Surrogate-model predictions

Q: What does ML-estimated r2SCAN+rVV10 give for ZnTe(110)/RbDyO2(10-14)?
A: The work of separation is 0.48 J/m².

Q: What does ML-estimated r2SCAN+rVV10 give for I4/mmm In(110) on Cmc21 Ca3Ti2O7(100) (remark: this method failed a lab check: work of separation)?
A: The work of separation is 0.67 J/m².